Every entry in this file is a machine-learned estimate of what the listed functional would return, not a calculated or measured result. Some random noise has been added.

Note that the surrogate HSE06 binding energy (drop in energy from two distant neutral defects to one neutral pair) for ZnSe (F-43m) with a single Ag interstitial sitting right next to the Fe_Zn substitutional defect is about 1.2 eV.
With the surrogate r2SCAN functional, the segregation energy (minimum dopant energy over interface sites minus its energy within the semiconductor) for an extra S atom between lattice sites at the interface between V3Ge (relaxed from COD 1538974) and SiGe(001) (remark: an idealized interface) works out to -2.2 eV.
Our surrogate r2SCAN+rVV10 estimate of the relaxed work of adhesion for Au(001) bonded to Ru-ended caesium chloride-type RuSi(111) with S at a coverage of 2/3 ML in between (remark: this method has passed no lab check, and failed one on pairs that react) is 0.6 J/m².
Applied to silicon containing a single Au interstitial attached to a vacancy decorated with three Sb on adjacent substitutional sites, surrogate HSE06 gives the sequential binding energy (energy with which the preformed neutral cluster holds one further neutral interstitial) as 3.4 eV.
For F at an interstitial site at the interface of Sr (fcc) on Si(110) (remark: an idealized interface), the surrogate r2SCAN minimum segregation energy (interface minus semiconductor interior, at the most favourable site) is -4.30 eV.
With the surrogate HSE06 functional, the pairwise binding energy for the Cr_i defect next to substitutional Na on the Ge site in SiGe, ordered as zinc blende (the real alloy is random) (remark: all defects neutral) works out to 2.2 eV.
[surrogate HSE06] The pair stabilization energy (energy saved by combining two neutral defects into a neutral complex) for SiC (P63mc) containing Re substituting for Si and an interstitial Hf atom as nearest neighbours is about 3.0 eV.
The surrogate r2SCAN prediction for the interfacial work of separation (both surfaces relaxed, impurity retained by the one that binds it more strongly) of Pt(111) on La-ended X1 oxyorthosilicate-type La2SiO5(010) with Mg impurities at 1.1e15 cm⁻² where the two meet (remark: not checked against measurements) is about 1.60 J/m2.
Surrogate r2SCAN | substitutional Mg on the Ge site at the interface of Sb on Ge(001) (remark: an idealized interface) | interface segregation energy | -1.80 eV
With exchange and correlation described by surrogate r2SCAN+rVV10, the relaxed work of separation (impurity left on the energetically preferred surface) for Sn(100) on TaSi2(10-11) (C40 structure) with Mn impurities at 1.4e15 cm⁻² between them (remark: this method has passed no lab check, and failed one on pairs that react) is 2.8 J/m2.
What does surrogate r2SCAN give for the relaxed separation energy per unit area of the In(101)/B-ended aluminium diboride-type VB2(0001) interface after the addition of 4.3 atoms/nm² of F (remark: not checked against measurements)? 1.3 J/m2.
At the surrogate r2SCAN level, the interfacial dopant segregation energy for a single S interstitial at the buried interface of Pt3Si (cementite type)-covered SiGe(001) (remark: an idealized interface) is -2.98 eV.
Surrogate HSE06 predicts the defect binding energy (pair and separate parts all uncharged, positive means bound) for Mo substituting for Ga and Sb substituting for As side by side in zinc-blende GaAs to be 0.26 eV.
